## Ca3Ta2O8 [C2/m]
ML-r2SCAN + SOC results
conduction spin splitting: 0.0 meV